Learned estimates of DFT results for real and hypothetical materials:

We ran an ML model of a dielectric-dependent hybrid + spin-orbit coupling on the junction between LaSc0.75Y0.25O3 and Sr0.5Pb0.5HfO3 on a (001) Y0.5Bi0.5Sc0.5Lu0.5O3 substrate (remark: this method failed a lab check) and found that its electron barrier from the first layer into the second is -1.57 eV.
We ran ML-DFT-r2SCAN on amorphous SiO2/HfO2 with an oxide layer of 75% Sc and 25% Nd (remark: a learned potential made the glass; this method failed a lab check; the HfO2 is largely crystalline) and found that its threshold shift is -0.256 V.
When the (10-12) surface of Cu (P63/mmc) is calculated with ML-r²SCAN+rVV10, the work function is 4.66 eV.
When the ordered Mg0.5Hg0.5In (111) surface (P4/mmm) is calculated with ML-r²SCAN+rVV10, the surface energy is 0.56 J/m2.
We ran ML-DFT-r2SCAN on the interface between WC and InP(110) and found that its interface energy is 2.35 J/m².
When CaScPt2Ga2 (P-3m1) is calculated with ML-DFT-r2SCAN, the plasma frequency is 5.13 eV.
When Sc8Hg4As4Se5S3 (P-3m1) is calculated with ML-DFT-r2SCAN, the predicted band gap is 0.00 eV.
When the interface between Ti3Ga and c-BN(110) is calculated with ML-r²SCAN with HSE06 band edges (remark: this method failed a lab check), the electron barrier is 3.33 eV.
We ran ML-DFT-r2SCAN on BaSrNb2Al2Te4 (P63mc) and found that its bulk modulus is 51.8 GPa.
We ran ML-DFT-r2SCAN on ScAlSi3 (Cmmm) and found that its phonon-limited resistivity at 300 K is 24.1 μΩ cm.
We ran ML-r²SCAN+rVV10 on Ca2Zn(AsO4)2·2H2O (P-1) and found that its formation energy is -1.89 eV/atom.
We ran ML-DFT-r2SCAN on Al3Mo deposited on amorphous ZrO2 (remark: a learned potential made the glass) and found that its unrelaxed work of separation is 1.90 J/m².
When amorphous Fe54La24Ni6Y16 is calculated with ML-DFT-r2SCAN (remark: a learned potential made the glass), the formation energy is 0.12 eV/atom.
When amorphous Fe64B14Pb22 is calculated with ML-DFT-r2SCAN (remark: a learned potential made the glass; the modulus is about 15% above a fully relaxed glass's), the Young's modulus is 78 GPa.
When the Pt(111)/1L SnSe junction is calculated with ML-r²SCAN+rVV10 with HSE06 band edges (remark: this method failed a lab check), the electron barrier is 0.87 eV.
When the 1T-TaS2/1L WSi2N4 junction is calculated with ML-r²SCAN+rVV10, the unrelaxed work of separation is 0.32 J/m².
When a film of rhombohedral TeO3(11-20) on orthorhombic Sr2SnS4(100) is calculated with ML-r²SCAN+rVV10 with HSE06 band edges, the valence offset (film less substrate) is -2.04 eV.
We ran an ML model of the study of a defect (r²SCAN, against HSE06's band edges) on silver in an interstitial position (Ag_i) in Al7BN8 (Cm) (remark: further charges may be stable) and found that its defect's formation energy in mid-gap, under the growth that favours it is 5.48 eV.
We ran ML-r²SCAN+rVV10 on Zr2Ni2Re (R-3m) and found that its plasma frequency is 3.62 eV.
We ran ML-r²SCAN+rVV10 on bilayer AgInP2Te6 (remark: this method failed a lab check) and found that its work of separation is 0.289 J/m².
When ScGa on AlGaAs2(110) is calculated with ML-DFT-r2SCAN, the interface energy is -0.20 J/m².
We ran ML-r²SCAN+rVV10 on P4/nmm ThOSe(001) on P-3m1 Ag2BaS2(0001) (remark: this method failed a lab check) and found that its work of separation is 0.59 J/m².
When the junction between GaN and MgZnO (12.5% Mg) on a (10−10) GaN substrate is calculated with ML-HSE06 + spin-orbit coupling (remark: this method failed a lab check), the hole barrier from the first layer into the second is 0.04 eV.
When the Zr2AlSi2 (001) surface (Immm) is calculated with ML-DFT-r2SCAN, the surface energy is 1.65 J/m2.
When In0.5Ga0.5P/Hg0.5Zn0.4375Cd0.0625S on ZnSe(110) is calculated with ML-HSE06 + spin-orbit coupling (remark: this method failed a lab check), the electron barrier from the first layer into the second is -0.91 eV.
When SrEuY3LuTaO11 (P21212) is calculated with ML-DFT-r2SCAN, the electronic permittivity is 4.28.
When In0.375Al0.625As0.375P0.625/GaAs0.8125Sb0.1875 on Ge(110) is calculated with ML-HSE06 + spin-orbit coupling (remark: this method failed a lab check), the hole barrier from the first layer into the second is -0.88 eV.
We ran ML-r²SCAN with hybrid band edges on an amorphous Ti0.6Ge0.4O1.6/SiGe gate stack (remark: a learned potential made the glass; this method failed a lab check) and found that its electron barrier is 0.95 eV.
When Au4Mo (I4/m) is calculated with ML-DFT-PBEsol, the shear modulus is 40.4 GPa.
When the (100) surface of InGa3As4 (Pmn21) is calculated with ML-DFT-r2SCAN, the surface energy is 0.58 J/m2.
We ran ML-DFT-r2SCAN on BaMg2GeP4 (P-1) (temp. 300 K) and found that its isotopically pure lattice thermal conductivity is 3.00 W/(m K).
We ran ML-DFT-HSE06 on Ba4MgTeO8 (Cmmm) and found that its electronic permittivity is 3.65.